Surrogate-model predictions

[estimated r²SCAN+rVV10] C2/m CuAl(10-1) on P63/mmc Ti2GaN(0001): interfacial work of separation = 3.93 J m⁻²